Surrogate-model predictions

* hexagonal Cr2AlC (0001)/trigonal InSiTe3 (0001) interface: surrogate r2SCAN+rVV10 (remark: this method failed a lab check: work of separation) work of separation (WoS) 2.28 J/m2
* hexagonal Ru (0001)/cubic NbN (100) interface: surrogate r2SCAN+rVV10 work of separation (WoS) 3.59 J/m2